Predictions of a model fitted to DFT for possibly hypothetical materials

ML-r²SCAN run on Mo3Co5 [P4/mmm] finished: mean sound speed = 3.6 km/s
ML-r²SCAN run on Mn5Sr2Ta3O15 [I4] finished: magnetisation = 0.00 T
ML-r²SCAN+rVV10 with HSE06 band edges run on CdAlAsSe [R3m], Se vacancy, in the growth that favours it most (remark: further charges may be stable) finished: formation energy with Fermi level at valence band top (charge 0) = 1.1 eV
ML-HSE06+D3 run on copper diiodide (CuI2) [Cmc21] finished: magnetic moment = 0.00 μB/atom
ML-r²SCAN run on Au3MnO3 [R3c] finished: ionic permittivity = 2.8
ML-r²SCAN+rVV10 run on HgInSBr [P3m1] finished: hole density of states mass = 1.8 m_e
ML-r²SCAN+U run on BiMn16O32 [P1] finished: lead of parallel spins over the best other order = -8 meV per magnetic atom
ML-r²SCAN+U run on K6Ba3Mn2Pt4O18 [C2/c] finished: Curie Weiss temperature = -4 K
ML-r²SCAN with spin–orbit coupling run on C22H32B2O5 [P1] finished: conduction spin splitting = 0 meV
ML-r²SCAN+U run on CoPd2HfO6 [C2/m] finished: size of the spin polarisation at Fermi level = 2 %
ML-r²SCAN run on Cu2Ir [Cmcm] finished: states at the Fermi level = 0.59 per eV per atom
ML-r²SCAN+U run on Ce13Pu2ZnAsO25 [P-62m], at 300 K finished: frequency below which heat is carried (90%) = 121 cm-1